# Learned estimates of DFT results for possibly hypothetical materials

- Sr4Ge3O10 in C2/c: ML-r²SCAN bulk modulus 70 GPa
- NiHfF$_{6}$ in Fm$\bar{3}$m, no. 225: ML-r²SCAN estimated band gap 3.94 eV
- La$_{3}$Sn$_{3}$As$_{2}$Se in Cmcm, no. 63, (111) face: ML-r2SCAN+rVV10 work function 3.58 eV
- GdNdO3 in Pnma, (011) surface, from the bulk band edges: ML-HSE06 (remark: 4f levels left out) ionization potential 5.20 eV